Task: estimate the ML-r2SCAN result for ZrW2O8 in C2/c.
Answer: high-frequency dielectric constant ε_∞ (r2SCAN) 4.35

Task: estimate the ML-HSE06 result for Mo(As) in CsRbCuAs in Pmn2_1, no. 31 (remark: further charges may be stable).
Answer: (0/+1) defect level above the top of the valence band 0.39 eV

Task: estimate the ML-r2SCAN result for UCu6GePd3Au16 in P6_3/mmc, no. 194.
Answer: formation energy -0.10 eV per atom

Task: estimate the ML-HSE06 result for ScGa2CON in Cmcm, no. 63.
Answer: electronic dielectric constant 6.57